Q: What does ML-r²SCAN+rVV10 with HSE06 band edges give for InGaN2(010) [wurtzite (10-10)]/MgWO4(010)?
A: The VBO (InGaN2 relative to MgWO4) is 2.65 eV.

Task: estimate the ML-r²SCAN result for Au2Ta3V3 in R32, No. 155.
Answer: plasma frequency ωp 2.18 eV